Machine-learning estimates for known or invented materials (not first-principles results)

compound, space group, theory, remark, estimated band gap [eV]
hexagonal LiBa2AgP2, "P-6m2, hexagonal", ML-HSE06, -, 1.12
K5Na5Tb2Mo8O32, I41/a, ML-HSE06, 4f levels left out, 5.44
orthorhombic Cs3PS4, "Pnma, orthorhombic", ML-HSE06, -, 3.99
cubic SnGe4S6, "F-43m, cubic", ML-HSE06, -, 2.17
orthorhombic Ti7Al2SnO19, "Pbcm, orthorhombic", ML-DD-r2SCANH, -, 4.15
cubic BaSrZnTeO6, "F-43m, cubic", ML-HSE06, -, 2.81
monoclinic Mg3Sn5Ga, "P2/m, monoclinic", ML-HSE06, -, 0.00
cubic K2CeNi3F13, "P-43m, cubic", ML-HSE06, -, 0.10
orthorhombic Cs6Zr2Se11, "Pmma, orthorhombic", ML-HSE06, -, 2.13
monoclinic Mg3IrSi3, "C2/m, monoclinic", ML-HSE06, -, 0.00
ScTi4CuSe8, Pnma, ML-HSE06, -, 0.55
NpSe2BrO8, P-3m1, ML-HSE06, -, 2.41